# Values estimated by a neural network

an AlSb0.3125As0.6875/ZnSe heterostructure (substrate: MgS0.6875Se0.3125(001)) was studied in ML-HSE06 with spin–orbit coupling (remark: this method failed a lab check), where its hole barrier from the first layer into the second equals 1.0 eV.
an In0.25Ga0.75As0.25P0.75/AlAs heterostructure (substrate: GaAs(001)) was studied in ML-HSE06 with spin–orbit coupling (remark: this method failed a lab check), where its hole barrier from the first layer into the second equals 0.3 eV.
an InP0.375As0.625/Hg0.0625Cd0.9375S0.3125Se0.6875 heterostructure (substrate: AlP0.125Sb0.875(110)) was studied in ML-HSE06 with spin–orbit coupling (remark: this method failed a lab check), where its hole barrier from the first layer into the second equals 0.8 eV.
Within ML-HSE06 with spin–orbit coupling, a GaSb0.6875P0.3125/Ge0.6875Si0.3125 heterostructure (substrate: Si0.5Ge0.5(001)) (remark: this method failed a lab check) is found to have a hole barrier from the first layer into the second of 0.5 eV.
a CdTe/AlSb heterostructure (substrate: InP(001)) was studied in ML-HSE06 with spin–orbit coupling (remark: this method failed a lab check), where its hole barrier from the first layer into the second equals -0.2 eV.
Within ML-HSE06 with spin–orbit coupling, an Al0.8125In0.1875As/In0.25Al0.75As0.3125P0.6875 heterostructure (substrate: InP(110)) (remark: this method failed a lab check) is found to have a hole barrier from the first layer into the second of 0.1 eV.
an Al0.75Ga0.25As0.625Sb0.375/Al0.25In0.75As heterostructure (substrate: GaSb(001)) was studied in ML-HSE06 with spin–orbit coupling (remark: this method failed a lab check), where its hole barrier from the first layer into the second equals 0.2 eV.
Within ML-HSE06 with spin–orbit coupling, a GaSb/GaSb0.875As0.125 heterostructure (substrate: GaAs(001)) (remark: this method failed a lab check) is found to have a hole barrier from the first layer into the second of 0.1 eV.
Al0.4375Ga0.5625Sb/In0.5Ga0.5As0.4375Sb0.5625 on CdSe(001) was studied in ML-HSE06 with spin–orbit coupling (remark: this method failed a lab check), where its hole barrier from the first layer into the second equals 0.0 eV.
Within ML-HSE06 with spin–orbit coupling, GaN/Mg0.375Cd0.25Zn0.375O on In0.1875Ga0.8125N(0001) (remark: this method failed a lab check) is found to have a hole barrier from the first layer into the second of 0.3 eV.
Within ML-HSE06 with spin–orbit coupling, a MgTe0.1875Se0.8125/Al0.3125In0.6875P heterostructure (substrate: ZnSe(001)) (remark: this method failed a lab check) is found to have a hole barrier from the first layer into the second of -0.5 eV.
Al0.3125Ga0.6875N/In0.3125Al0.25Ga0.4375N on GaN(0001) was studied in ML-HSE06 with spin–orbit coupling (remark: this method failed a lab check), where its hole barrier from the first layer into the second equals -0.4 eV.
Within ML-HSE06 with spin–orbit coupling, a Ga0.5In0.5As/Al0.4375Ga0.5625As0.8125P0.1875 heterostructure (substrate: InP(001)) (remark: this method failed a lab check) is found to have a hole barrier from the first layer into the second of 0.1 eV.
an In0.4375Ga0.5625As0.125P0.875/Al0.0625Ga0.9375As0.5P0.5 heterostructure (substrate: Si(110)) was studied in ML-HSE06 with spin–orbit coupling (remark: this method failed a lab check), where its hole barrier from the first layer into the second equals 0.0 eV.
Within ML-HSE06 with spin–orbit coupling, a Ga0.5Al0.5As/GaP0.25As0.75 heterostructure (substrate: GaAs(110)) (remark: this method failed a lab check) is found to have a hole barrier from the first layer into the second of -0.2 eV.
Within ML-HSE06 with spin–orbit coupling, In0.125Al0.4375Ga0.4375As/In0.375Al0.625As0.5Sb0.5 on InP(001) (remark: this method failed a lab check) is found to have a hole barrier from the first layer into the second of -0.4 eV.